Surrogate-model predictions

{"formula": "Hf(10-10)/MnIr(112) junction", "xc": "estimated r²SCAN+rVV10", "interface separation energy [J/m2]": 4.61}
{"formula": "fcc Co(110)/Li2CeP2(0001) junction", "xc": "estimated r²SCAN+rVV10", "remark": "this method failed a lab check: work of separation", "interface separation energy [J/m2]": 2.17}
{"formula": "Y2Ti2O7(110)/Y3TaO7(100) junction", "xc": "estimated r²SCAN+rVV10", "interface separation energy [J/m2]": 2.48}
{"formula": "YbPd(111)/YB4(100) junction", "xc": "estimated r²SCAN+rVV10", "interface separation energy [J/m2]": 3.04}
{"formula": "PtTe(0001)/AuSn4(010) junction", "xc": "estimated r²SCAN+rVV10", "interface separation energy [J/m2]": 0.51}
{"formula": "NiSb2(101)/CoAl(100) junction", "xc": "estimated r²SCAN+rVV10", "interface separation energy [J/m2]": 3.66}
{"formula": "Pnma Ru4Si3(001) on Pmc21 AlGaN2(100) [wurtzite (11-20)]", "xc": "estimated r²SCAN+rVV10", "remark": "this method failed a lab check: work of separation", "interface separation energy [J/m2]": 2.3}
{"formula": "Hf(10-11)/NaCl(100) junction", "xc": "estimated r²SCAN+rVV10", "remark": "this method failed a lab check: work of separation", "interface separation energy [J/m2]": 0.55}